Estimates, from a fitted model

Columns: ML-estimated band gap [eV]; ML-estimated Debye characteristic temperature [K]; ML-estimated enthalpy of formation [eV/atom]; ML-estimated melting temperature [K]; ML-estimated linear thermal expansion coefficient [10⁻⁶ K⁻¹]
Hg3NTe4I is 1.4 120 -0.05 725 21.6
TbGa3S6 is 2.7 290 -1.31 1345 10.5
NaCl0.16F0.84 is 9.3 430 -2.81 1187 35.8
Cr2Se5O13 is 3.0 320 -1.24 999 16.1
Ca2SeO is 4.1 350 -2.74 2113 14.1
CuIn3Tl2Se6 (#15) is 1.3 160 -0.54 959 11.3
Ba0.26Sr1.74ZnWO6 is 3.6 360 -2.72 1898 11.0
Rb2As3 is 0.9 160 -0.47 879 28.1
Tl2Nb3Cl9 (#12) is 1.3 160 -1.41 825 21.8
BaI1.84Br0.16 is 5.2 140 -2.16 1008 34.9
ordered BeSiAs1.5P0.5 is 1.7 480 -0.33 1677 5.3
KAl0.14Te1.86O6 is 1.8 360 -1.41 1238 10.4
CsAl0.2Au0.8Br3 is 1.6 110 -1.18 661 35.5
FeTb2CsTe4 is 0.8 160 -1.30 1422 18.0
GaH15N5Br3 is 4.7 270 -0.51 483 28.7
Cs2SnF0.2Cl5.8 is 4.6 130 -1.81 777 40.8